Machine-learning estimates, not calculations

tetragonal YVO4(100) on top of trigonal Ge2As2Te5(0001) was studied in estimated r2SCAN+rVV10, where its separation work equals 0.34 J/m².

cubic YIr2(111) on top of hexagonal Ni3N(0001) was studied in estimated r2SCAN+rVV10, where its separation work equals 3.85 J/m².

Within estimated r2SCAN+rVV10, tetragonal ZnIn2Te4(100) on top of cubic CaO(100) is found to have a separation work of 0.27 J/m².

hexagonal Zr5Si3(10-10) on top of orthorhombic NdGaO3(001) was studied in estimated r2SCAN+rVV10 (remark: this method failed a lab check: work of separation), where its separation work equals 3.12 J/m².

Within estimated r2SCAN+rVV10, tetragonal MoO2(100) on top of hexagonal NbN(10-11) is found to have a separation work of 3.01 J/m².

cubic LaNi2(110) on top of cubic Pd3Sn(111) was studied in estimated r2SCAN+rVV10, where its separation work equals 2.92 J/m².

Within estimated r2SCAN+rVV10, trigonal Ta2C(10-10) on top of monoclinic Nb2O5(001) (remark: this method failed a lab check: work of separation) is found to have a separation work of 3.53 J/m².

rhombohedral MoB2(01-12) on top of hexagonal WC(10-10) was studied in estimated r2SCAN+rVV10, where its separation work equals 3.97 J/m².

Within estimated r2SCAN+rVV10, orthorhombic AuSn4(010) on top of cubic Cu3Au(111) is found to have a separation work of 1.77 J/m².

Within estimated r2SCAN+rVV10, orthorhombic YGe3(001) on top of trigonal AgScSe2(0001) (remark: this method failed a lab check: work of separation) is found to have a separation work of 1.41 J/m².

Within estimated r2SCAN+rVV10, cubic CoAl(100) on top of cubic ZnS(110) (remark: this method failed a lab check: work of separation) is found to have a separation work of 2.78 J/m².

Within estimated r2SCAN+rVV10, Fd-3m HfMo2(111) on P-3m1 Pr2O3(0001) (remark: this method failed a lab check: work of separation) is found to have a separation work of 2.09 J/m².

hexagonal LaCu2(10-10) on top of cubic SnTe(110) was studied in estimated r2SCAN+rVV10 (remark: this method failed a lab check: work of separation), where its separation work equals 1.43 J/m².

Within estimated r2SCAN+rVV10, cubic ThRh3(111) on top of cubic CoGa(111) is found to have a separation work of 3.95 J/m².

Ba(110) deposited on Ti5Si3(10−10) was studied in estimated r2SCAN+rVV10 (remark: this method has passed no lab check, and failed one on pairs that react), where its ideal work of separation (W_sep) equals 1.85 J/m².

Within estimated r2SCAN+rVV10, cubic GeTe(110) on top of monoclinic InTaO4(110) is found to have a separation work of 0.59 J/m².

tetragonal CuGaS2(110) on top of rhombohedral InF3(10-14) was studied in estimated r2SCAN+rVV10, where its separation work equals 1.08 J/m².

Within estimated r2SCAN+rVV10, cubic SrMg(100) on top of cubic InSb(100) (remark: this method failed a lab check: work of separation) is found to have a separation work of 1.83 J/m².

Within estimated r2SCAN+rVV10, tetragonal In(110) on top of monoclinic YTaO4(11-1) (remark: this method failed a lab check: work of separation) is found to have a separation work of 0.41 J/m².

P6/mmm YGa2(0001) on Imm2 Cu2GeTe3(101) was studied in estimated r2SCAN+rVV10, where its separation work equals 2.4 J/m².

trigonal GaPO4(0001) on top of hexagonal MoTe2(0001) was studied in estimated r2SCAN+rVV10, where its separation work equals 0.34 J/m².

Within estimated r2SCAN+rVV10, cubic AcH2(111) on top of cubic La(100) is found to have a separation work of 1.48 J/m².

Within estimated r2SCAN+rVV10, Fm-3m Fe3Si(110) on Pm-3m ScAl3(100) is found to have a separation work of 3.35 J/m².

Within estimated r2SCAN+rVV10, tetragonal NbGa3(101) on top of tetragonal AgGaTe2(110) (remark: this method failed a lab check: work of separation) is found to have a separation work of 1.54 J/m².

cubic RhSi(110) on top of TaN(10-10) [P-62m] was studied in estimated r2SCAN+rVV10, where its separation work equals 3.27 J/m².

tetragonal Nb4N5(100) on top of orthorhombic PtSi(100) was studied in estimated r2SCAN+rVV10, where its separation work equals 2.25 J/m².

cubic TaN(100) on top of cubic Si(110) was studied in estimated r2SCAN+rVV10 (remark: this method failed a lab check: work of separation), where its separation work equals 2.19 J/m².

I41/amd Sn(100) on Pmmn Cu3Al(001) was studied in estimated r2SCAN+rVV10, where its separation work equals 1.77 J/m².

tetragonal Sn(110) on top of cubic TlCl(110) was studied in estimated r2SCAN+rVV10 (remark: this method failed a lab check: work of separation), where its separation work equals 0.4 J/m².

Within estimated r2SCAN+rVV10, Pm-3m RuAl(100) on Cmcm ScSi(010) is found to have a separation work of 4.37 J/m².

orthorhombic Ag3Sn(100) on top of tetragonal AgGaS2(110) was studied in estimated r2SCAN+rVV10 (remark: this method failed a lab check: work of separation), where its separation work equals 0.79 J/m².

Within estimated r2SCAN+rVV10, hexagonal GaN(11-20) on top of trigonal Ba3MgNb2O9(0001) is found to have a separation work of 1.29 J/m².